* K3Te4H5O16 (space group P-1): ML-r²SCAN r2SCAN-calculated ε_inf 2.98
* Sr8Sn2Se5S5 (space group I4), substitutional La impurity at the Sr site: an ML model of the study of a defect (r2SCAN, against HSE06's band edges) (remark: further charges may be stable) formation energy of the defect with the Fermi level at mid-gap, under growth conditions that favour it 0.14 eV
* film of Rh3Te2 on In2AsP(001): ML-r2SCAN with HSE06 band edges (remark: this method failed a lab check) n-type Schottky barrier height 0.06 eV
* In4As3P (space group Pmm2), substitutional Tm impurity at the In site, at the allowed chemical potentials that minimize its formation energy: ML-r2SCAN+rVV10 with HSE06 band edges (remark: further charges may be stable) energy of defect formation with the Fermi level at the gap centre 1.69 eV
* non-crystalline B0.73Hf0.27O1.635: ML-r2SCAN with HSE06's shift (remark: a learned potential made the glass; this method failed a lab check) estimated Eg (Tauc) 6.36 eV
* Zr3SiNb4O12N4 (space group Cm): ML-HSE06 high-frequency dielectric constant 5.50
* Ca(111) (Fm-3m)/InF3(01-12) (R-3c) Schottky contact, coincidence cell 2: ML-r2SCAN+rVV10 with HSE06 band edges (remark: this method failed a lab check) n-type Schottky barrier height -0.14 eV
* SnSiO3 (space group P21/c), (100) surface: ML-r2SCAN+rVV10 IP 5.64 eV
* PBiO4 (space group I41md), (100) surface, from the bulk band edges: ML-r²SCAN IP 6.94 eV
* Al5As3Te3 (space group Pmm2), (110) slab: an ML model of the study of adsorption in HSE06+D4 (starting from r2SCAN+rVV10's structures) HSE06+D4 adsorption energy of oxygen -0.61 eV
* Ti3PtN (space group Pm-3m): ML-PBEsol resistivity ρ at 300 K 27.2 μΩ-cm
* non-crystalline ZrMgOxNy (Zr:Mg = 65:35, O:N = 75:25): ML-r2SCAN+rVV10 (remark: a learned potential made the glass) energy of formation -2.91 eV/atom
* Ba2CrTaO6 (space group Fm-3m), (331) surface, from the bulk band edges: ML-HSE06 IP 6.01 eV
* BaSr3F8 (space group Pm-3m), vacancy on the Sr sublattice, at the allowed chemical potentials that minimize its formation energy: ML-r2SCAN with HSE06 band edges (remark: further charges may be stable) energy of defect formation with the Fermi level at the gap centre -1.05 eV
* ScTaO4 (space group Pnc2), substitutional In impurity at the Sc site: ML-r2SCAN with HSE06 band edges (remark: further charges may be stable) E(+/0) - E_VBM 0.73 eV
* CaGeTe2 (space group Pnma): ML-r2SCAN+rVV10 hole mass 0.69 m₀
* non-crystalline P24Si76 (2.208 g/cc): ML-r2SCAN+rVV10 (remark: a learned potential made the glass) energy of formation 0.15 eV/atom
* Al0.1875Ga0.8125As/GaAs heterostructure, pseudomorphic on Ge(110): ML-HSE06 + SOC (remark: this method failed a lab check) ΔEv (Al0.1875Ga0.8125As relative to GaAs) -0.11 eV
* fcc Ag, dilute Hf solute: ML-r²SCAN solution energy relative to the elemental solute 0.55 eV
* non-crystalline Si0.73Sr0.2La0.07O1.765: an ML model of a learned potential specific mass 3.02 g/cm³
* Fm-3m CoSi2(110) on Fddd Ag2SO4(111), fit 4: ML-r2SCAN+rVV10 with HSE06 band edges (remark: this method failed a lab check) n-type Schottky barrier height 1.23 eV
* FeMo4Os3Pd16 (space group F-43m): ML-r²SCAN G 98 GPa
* MnSO4·H2O (space group C2/c): ML-r2SCAN+U hole mass 8.3 m₀
* bcc Ta, dilute Cu solute: ML-r²SCAN solution energy relative to the elemental solute 0.69 eV